{"formula": "Ge(001) contacted by RhIn", "xc": "ML-r2SCAN with HSE06 band edges", "remark": "this method failed a lab check", "Schottky barrier Φn [eV]": 0.64}
{"formula": "InGaAs2(001) contacted by LaSn3", "xc": "ML-r2SCAN with HSE06 band edges", "remark": "this method failed a lab check", "Schottky barrier Φn [eV]": -0.36}
{"formula": "Nb3Au2 on ZnO(000-1)", "xc": "ML-r2SCAN with HSE06 band edges", "remark": "this method failed a lab check", "Schottky barrier Φn [eV]": 0.29}
{"formula": "AlAs(001) contacted by Ti2Cu3", "xc": "ML-r2SCAN with HSE06 band edges", "remark": "this method failed a lab check", "Schottky barrier Φn [eV]": 0.75}
{"formula": "Er2Pt on AlAs(001)", "xc": "ML-r2SCAN with HSE06 band edges", "remark": "this method failed a lab check; 4f levels left out", "Schottky barrier Φn [eV]": 0.43}
{"formula": "AlGaN2(000-1) contacted by ZrCr2", "xc": "ML-r2SCAN with HSE06 band edges", "remark": "this method failed a lab check", "Schottky barrier Φn [eV]": 1.55}
{"formula": "PdCu3 on ZnO(10-10)", "xc": "ML-r2SCAN with HSE06 band edges", "remark": "this method failed a lab check", "Schottky barrier Φn [eV]": 0.39}
{"formula": "AlGaAs2(110) contacted by V2AlC", "xc": "ML-r2SCAN with HSE06 band edges", "remark": "this method failed a lab check", "Schottky barrier Φn [eV]": 0.62}